Estimated by a model fitted to DFT

ML-r²SCAN+rVV10 gives a fcc Al(111)/β-K2SO4(100) stack (remark: this method failed a lab check: work of separation) a work of separation (WoS) of 0.29 J m⁻².
ML-r²SCAN+rVV10 predicts that a cubic NbC(100)/tetragonal AgGaS2(110) stack (remark: this method failed a lab check: work of separation) has a work of separation (WoS) of 0.87 J m⁻².